# Estimates from a network trained on simulations

ML-r²SCAN and r²SCAN+rVV10 run on trigonal C6H12ClNO3 (space group P3) finished: ε∞ = 2.46
ML-r2SCAN run on orthorhombic Cd3Zn2Se4S (space group Imm2) finished: r2SCAN electronic dielectric constant = 6.29